Machine-learning estimates, not calculations

Task: estimate the ML-predicted HSE06 result for N on Ge's site next to interstitial Mn in diamond-cubic Ge (space group Fd-3m) (remark: shallow levels aren't counted).
Answer: (+1/0) charge transition level above the VBM 0.27 eV

Q: What does ML-estimated HSE06 give for the C_N-C_Si complex in β-silicon nitride (remark: shallow levels aren't counted)?
A: The (+1/0) charge transition level above the VBM is 1.88 eV.